Approximate values: calculated results with some random noise added.

The entry for F on N's site next to P on N's site in wurtzite GaN (P63mc) records the approximate HSE06 hybrid DFT metastable double donor level (+1/+2) below Ec as 0.5 eV.
In this work, the donor level (0/+1) above Ev for La on Hf's site next to interstitial Cu in monoclinic HfO2 (P21/c) at the approximate PBE0 level is about 3.30 eV.
With approximate r2SCAN (Ansatz, relaxing), the E_seg per defect for the Si-doped Cu Σ17(223) grain boundary (interstitial positions 1 and 2 both occupied) is about -0.03 eV.
For Te-vacancy-assisted migration of Te-site Cl in cadmium(II) telluride (F-43m, zinc-blende, +1 charge state) (remark: The lowest form's or the saddle's largest moves, in the smaller cell and then in HSE06, add up to over 0.8 Å, so HSE06's value is less sure), the migration energy (Em) for three-dimensional transport expected from approximate HSE06 hybrid DFT is 1.8 eV.
